Surrogate-model predictions

Calculations on a tetragonal SrGa4(112)/cubic Co2FeGa(100) junction with surrogate r²SCAN+rVV10 yield an interface separation energy of 2.86 J/m².

Calculations on the V-ended 211 MAX-structured V2AlC(0001)/CuPd(110) interface with surrogate r²SCAN+rVV10 (remark: this method has passed no lab check, and failed one on pairs that react) yield a work of interfacial separation per unit area of 4.7 J/m².

Calculations on a cubic NbIr3(100)/cubic Fe3Al(100) junction with surrogate r²SCAN+rVV10 yield an interface separation energy of 6.18 J/m².

Calculations on an orthorhombic Cu3Sn(100)/trigonal GeO2(10-10) junction with surrogate r²SCAN+rVV10 (remark: this method failed a lab check: work of separation) yield an interface separation energy of 2.24 J/m².

With surrogate r²SCAN+rVV10, we obtain for the FeB-structured TiSi(001)/Sc(0001) interface (remark: this method has passed no lab check, and failed one on pairs that react) a work of interfacial separation per unit area of 3.04 J/m².

With surrogate r²SCAN+rVV10, we obtain for a cubic TmAu(110)/monoclinic InNbO4(010) junction (remark: this method failed a lab check: work of separation) an interface separation energy of 2.39 J/m².

Calculations on a cubic V(100)/cubic ScPt3(110) junction with surrogate r²SCAN+rVV10 yield an interface separation energy of 5.36 J/m².

Calculations on Al3Sc(111) on GeO2(101) (rutile structure) with surrogate r²SCAN+rVV10 (remark: this method failed a lab check: a work of adhesion's change between two substrates) yield a work of interfacial separation per unit area of 3.14 J/m².

With surrogate r²SCAN+rVV10, we obtain for P6222 TaGe2(10-11) on P42/mnm MoO2(001) an interface separation energy of 1.81 J/m².

Calculations on an orthorhombic Cu2MgSiS4(010)/trigonal SrMg2N2(0001) junction with surrogate r²SCAN+rVV10 yield an interface separation energy of 1.01 J/m².

With surrogate r²SCAN+rVV10, we obtain for a cubic InTe(111)/rhombohedral Ni3C(01-12) junction an interface separation energy of 2.55 J/m².

With surrogate r²SCAN+rVV10, we obtain for a tetragonal Gd2BiO2(103)/tetragonal MnPt(101) junction an interface separation energy of 1.89 J/m².

Calculations on Fm-3m NbC(100) on P63/mmc Ta3AlC2(0001) with surrogate r²SCAN+rVV10 yield an interface separation energy of 4.1 J/m².

Calculations on an orthorhombic CoB(001)/cubic YNi2(100) junction with surrogate r²SCAN+rVV10 yield an interface separation energy of 4.09 J/m².

With surrogate r²SCAN+rVV10, we obtain for a rhombohedral BaNiF6(10-10)/cubic BN(100) junction an interface separation energy of 2.56 J/m².

Calculations on a cubic TmN(100)/cubic ScN(100) junction with surrogate r²SCAN+rVV10 yield an interface separation energy of 0.87 J/m².